Estimates, from a fitted model

# ML-estimated Debye temperature [K]; ML-estimated volume per atom [Å³]; ML-estimated Young modulus [GPa]; ML-estimated rigidity modulus [gigapascals]
CaBe2Sb2 (P-3m1, no. 164): 320, 22, 77, 32.0
SrGeSb2: 190, 31, 42.4, 16.4
Ni0.1875Co1.0625Al: 560, 11.8, 236, 94
Cd(BrO3)2: 230, 15.6, 37.7, 14.7
KPb3Cl3F4: 180, 21, 40.0, 15.7
Mn2.1Nb0.9: 410, 13.6, 228, 96
Ti3H2Se7: 230, 20, 46.9, 18.6
BaY2MgO5: 460, 14.0, 180, 73
Pnma GdAsSe: 280, 23, 108, 46.1
Sb2PdPt: 200, 20, 96, 32.6
TbPbPt: 210, 22, 122, 46.6
P-1 Sn2Bi2O5: 260, 16.4, 87, 34.6
K2Be3V6O18: 400, 14.0, 65, 25.7
LaNi4O8: 440, 11.3, 149, 56
Fddd Ru3Si14: 610, 14.7, 232, 95
BaSrAsF: 240, 28, 57, 23.0
Ge0.16Sn0.84S: 220, 24, 45.3, 19.1
Sr2.2Ba0.8NiRhO6: 330, 13.8, 132, 49.1
CoCa4Pt5: 240, 19.6, 113, 41.8
RbRu2O6: 310, 14.7, 113, 42.4
NaCu2N2: 350, 12.2, 91, 35.9
Na2Sr6Mn2Ru2O17: 420, 12.7, 138, 55
EuNiSi3: 400, 17.0, 162, 66
BeCr6Ge6: 480, 13.5, 199, 83